Crystal  Symmetry  Method  Remark  Estimated energy band gap [eV]
rhombohedral InGaAsP  #146  ML-DD-r2SCANH with spin-orbit coupling  -  1.22
rhombohedral ordered ZnTe₀.₂₅S₀.₇₅  #160  ML-GW (G0W0@HSE06)  -  1.66
Ag2AlGaTe2Po2  C2  ML-HSE06+D3  -  0.88
triclinic C₇F₅ClO₅  #2  ML-HSE06  -  4.63
Li3Tl2Sb5Pd6S16  I-4  ML-HSE06  -  1.55
rhombohedral As₂TeO₂  #166  ML-HSE06  -  1.07
monoclinic BaLa₃Lu₂ScHfO₁₂  #4  ML-HSE06  -  5.95
AgCuHgSiSe4  I-4  ML-HSEsol  -  0.87
Li7Tl28IrF39  Cc  ML-HSE06  -  1.97
cubic ordered HgTe₀.₇₅Se₀.₂₅  #215  ML-HSE06  -  0.00
orthorhombic SrFe₂NiPdO₇  #74  ML-HSEsol  -  1.78
orthorhombic Li₆O₂Te  #62  ML-HSE06  -  4.43
monoclinic Sr₂MgIrO₆  #14  ML-HSE06  -  1.66
monoclinic Mg₂VO₄  #12  ML-HSE06  -  2.78
trigonal TlSrSb₃Si₂O₁₃  #162  ML-HSE06  -  4.21
triclinic C₂₈H₂₂N₄  #2  ML-DD-r2SCANH with spin-orbit coupling  -  3.74
monoclinic CsC₄O₂N₂H₃S  #12  ML-HSE06  -  3.95
monoclinic La₂GeO₄(CO₃)  #12  ML-HSE06  -  6.14
RbEu(CO3)2  C2/c  ML-HSE06  -  2.52
monoclinic AlNiW₂S₆  #4  ML-HSE06  -  0.96
orthorhombic Er₂TeS₂  #62  ML-HSE06  4f levels left out  0.77
C12H28Be10Si2  C2/m  ML-HSE06  -  5.08
tetragonal ZnGaBSiAs₄  #113  ML-HSE06  -  1.15
tetragonal Fr₂AgAuF₆  #139  ML-HSE06  -  2.05